Properties predicted by machine learning for real and hypothetical materials (not simulated directly).

Within ML-r²SCAN, Fe4Al2GeSi2 (C2/m) is found to have an enthalpy of formation of -0.14 eV atom⁻¹.
Within ML-r²SCAN, SrZn<sub>5</sub>In<sub>2</sub> (Immm, No. 71) is found to have an enthalpy of formation of -0.19 eV atom⁻¹.
Within ML-r²SCAN+rVV10, C24H16Cd2N18 (P-1) is found to have an enthalpy of formation of 0.14 eV atom⁻¹.
Within ML-r²SCAN, Ca<sub>4</sub>CuZnAl<sub>2</sub> (R-3m, No. 166) is found to have an enthalpy of formation of -0.19 eV atom⁻¹.